Estimates for ideal, clean interfaces

* orthorhombic Fe₃Al₂Si₄(010)/rhombohedral CdCN₂(011̄2): ML-estimated r2SCAN+rVV10 (remark: this method failed a lab check: work of separation) work of separation W_sep 1.41 J/m2
* P63/mcm Ti5Si3(0001) on Fm-3m Cs2TeBr6(111): ML-estimated r2SCAN+rVV10 (remark: this method failed a lab check: work of separation) work of separation W_sep 1.47 J/m2
* tetragonal TiGa₃(101)/wurtz-stannite Cu₂MgSiS₄(010): ML-estimated r2SCAN+rVV10 (remark: this method failed a lab check: work of separation) work of separation W_sep 1.04 J/m2
* I-4 Ni3P(110) on R-3m CuCrO2(1-102): ML-estimated r2SCAN+rVV10 (remark: this method failed a lab check: work of separation) work of separation W_sep 1.45 J/m2